Estimates for ideal, clean interfaces

* CoAl(110) on C-ended Ti3AlC(001) (antiperovskite structure): ML-r²SCAN+rVV10 (remark: this method has passed no lab check, and failed one on pairs that react) ideal work of separation (W_sep) 3.43 J/m²
* R-3m PtCoO2(0001) on Pm-3m Pd3Sn(110): ML-r²SCAN+rVV10 separation work 4.14 J/m²
* CsCl-type TiTc(110) grown on B1 LuN(100): ML-r²SCAN+rVV10 (remark: this method failed a lab check: work of separation) separation work 2.03 J/m²
* tetragonal ThOS(001) grown on tetragonal BaTiO3(100): ML-r²SCAN+rVV10 separation work 0.98 J/m²
* Cmcm Hf3AlN(001) on Fd-3m LaPt2(110): ML-r²SCAN+rVV10 separation work 3.37 J/m²
* Fm-3m TaN(100) on I4/mmm K2HgO2(001): ML-r²SCAN+rVV10 (remark: this method failed a lab check: work of separation) separation work 0.48 J/m²
* hexagonal C(0001) grown on TiAl3-type NbGa3(112): ML-r²SCAN+rVV10 separation work 0.26 J/m²
* hexagonal NbN(10-10) grown on full-Heusler Co2MnGe(111): ML-r²SCAN+rVV10 separation work 3.04 J/m²
* monoclinic PbTi3O7(100) grown on anosovite-type Ta3N5(001): ML-r²SCAN+rVV10 separation work 1.78 J/m²
* hexagonal Co(10-11) grown on trigonal MgBr2(0001): ML-r²SCAN+rVV10 (remark: this method failed a lab check: work of separation) separation work 0.24 J/m²
* Mg(0001) on top of TaN-terminated ε-TaN-structured TaN(0001): ML-r²SCAN+rVV10 (remark: this method has passed no lab check, and failed one on pairs that react) ideal work of separation (W_sep) 2.8 J/m²
* orthorhombic Pd3Te2(010) grown on orthorhombic InS(100): ML-r²SCAN+rVV10 (remark: this method failed a lab check: work of separation) separation work 0.68 J/m²
* Co(0001) on top of MoN-terminated MoN(11−20): ML-r²SCAN+rVV10 (remark: this method has passed no lab check, and failed one on pairs that react) ideal work of separation (W_sep) 3.54 J/m²
* tetragonal Mo3B2(100) grown on tetragonal Ni3P(110): ML-r²SCAN+rVV10 separation work 4.25 J/m²
* cubic Ir(111) grown on monoclinic LaNbO4(010): ML-r²SCAN+rVV10 (remark: this method failed a lab check: work of separation) separation work 1.13 J/m²
* Ce(111) on top of corundum-structured Ga2O3(0001): ML-r²SCAN+rVV10 (remark: this method failed a lab check: a work of adhesion's change between two substrates) ideal work of separation (W_sep) 2.48 J/m²
* cubic TaN(100) grown on hexagonal NbAu2(10-10): ML-r²SCAN+rVV10 separation work 3.22 J/m²
* tetragonal Ti5Se4(110) grown on tetragonal LiOH(001): ML-r²SCAN+rVV10 (remark: this method failed a lab check: work of separation) separation work 0.52 J/m²
* cubic Ir(111) grown on rhombohedral RbDyO2(0001): ML-r²SCAN+rVV10 (remark: this method failed a lab check: work of separation) separation work 0.5 J/m²
* Sr(111) on top of Ta-terminated tungsten carbide-structured TaN(10−12): ML-r²SCAN+rVV10 (remark: this method has passed no lab check, and failed one on pairs that react) ideal work of separation (W_sep) 1.83 J/m²
* face-centered cubic Pt(111) grown on cubic AgCl(100): ML-r²SCAN+rVV10 (remark: this method failed a lab check: work of separation) separation work 1.34 J/m²
* Fm-3m Al(100) on Pm-3m VTc(110): ML-r²SCAN+rVV10 separation work 4.29 J/m²
* Fm-3m LaMg3(100) on Pnna GeAsSe(001): ML-r²SCAN+rVV10 (remark: this method failed a lab check: work of separation) separation work 1.96 J/m²
* Na(110) on top of Mo2C(101): ML-r²SCAN+rVV10 (remark: this method has passed no lab check, and failed one on pairs that react) ideal work of separation (W_sep) 1.42 J/m²